Learned estimates of DFT results for known or invented materials.

Compound  Symmetry  Functional  ħω_p [eV]
CaSc14Mn7Al7Cu5  R3m  ML-DFT (r2SCAN)  1.6